Approximate values: calculated results with some random noise added.

The approximate r2SCAN data give the migration barrier in all three dimensions for germanium hopping between interstitial positions in bixbyite scandia (4+ charge state) as 1.86 eV.
In this work, the migration barrier in all three dimensions for La migration by the interstitial mechanism in SnO2 (P42/mnm, rutile, charge +3) (remark: The lowest form's or the saddle's largest moves, in the smaller cell and then in HSE06, add up to over 0.8 Å, so HSE06's value is less sure) at the approximate r2SCAN level is about 2.0 eV.
Going by approximate HSE06, the ΔE_m ([0 0 1] direction) for manganese hopping between interstitial positions in rutile tin dioxide (2+ charge state, unpaired electrons: 5) should be about 0.23 eV.
With exchange and correlation described by approximate HSE06, the ΔE_m ([0 0 1] direction) for Ti migration by the interstitial mechanism in ZrSiO4 (I41/amd, zircon-type, charge +4) (remark: In r2SCAN a form with the displaced host atom further from the guest, or the host further rearranged, lies up to 0.6 eV below the lowest compact form) is about 0.52 eV.
According to approximate r2SCAN, the migration barrier in all three dimensions for calcium hopping between interstitial positions in tetragonal STO (2+ charge state) equals about 1.3 eV.
The migration barrier in all three dimensions obtained with approximate HSE06 for Zn migration by the interstitial mechanism in Sc2O3 (Ia-3, bixbyite, charge +2) is about 1.11 eV.
Turning to Ge migration by the vacancy mechanism in C (Fd-3m, diamond-cubic, on C's site, paired with a vacancy of C, charge -2), the approximate r2SCAN migration barrier in all three dimensions amounts to 8.0 eV.
The approximate HSE06 value of the migration barrier in all three dimensions for V_Si-mediated S_Si diffusion in diamond-cubic silicon (1+ charge state, unpaired electrons: 1) (remark: The lowest form's or the saddle's largest moves, in the smaller cell and then in HSE06, add up to over 0.8 Å, so HSE06's value is less sure) is 2.35 eV.
Approximate r2SCAN migration barrier in all three dimensions for platinum hopping between interstitial positions in diamond-cubic germanium (neutral charge state): 0.5 eV.
With approximate HSE06, the migration barrier in all three dimensions for argon hopping between interstitial positions in rhombohedral LAO (neutral charge state) is about 0.7 eV.
With the approximate r2SCAN functional, the migration barrier in all three dimensions for lithium hopping between interstitial positions in tetragonal zirconium dioxide (1+ charge state) (remark: The r2SCAN search in the smaller supercell gave a path whose top lies 1.9 eV above this path's highest saddle in that same cell; r2SCAN's barrier changed by +1.64 eV from the smaller supercell to the larger, so it may not be converged in the cell's size; With this defect the whole of the smaller supercell can distort from the tetragonal structure, and fall in r2SCAN by 0.6 eV) works out to 2.5 eV.
If you need the migration barrier in all three dimensions for aluminum hopping between interstitial positions in zinc-blende gallium phosphide (3+ charge state), approximate r2SCAN gives about 1.4 eV.
For a system consisting of manganese hopping between interstitial positions in rhombohedral lithium tantalate (2+ charge state, unpaired electrons: 5), the approximate HSE06 migration barrier in all three dimensions is about 1.61 eV.
The ΔE_m ([1 0 0] direction) that approximate HSE06 assigns to carbon hopping between interstitial positions in zircon-type ZrSiO4 (2- charge state) is 1.91 eV.
Entry for Fe migration by the interstitial mechanism in Si (Fd-3m, diamond-cubic, charge 0, unpaired electrons: 2): approximate HSE06 migration barrier in all three dimensions = about 0.8 eV.
Modelling F migration by the interstitial mechanism in BN (F-43m, zinc-blende, charge +1) (remark: r2SCAN's barrier changed by +0.38 eV from the smaller supercell to the larger, so it may not be converged in the cell's size) with approximate HSE06, one finds that the migration barrier in all three dimensions is about 2.19 eV.
The approximate r2SCAN functional places the migration barrier within the (0 0 1) plane for Ag migration by the interstitial mechanism in WS2 (P63/mmc, bulk 2H, charge +1) at about 0.37 eV.
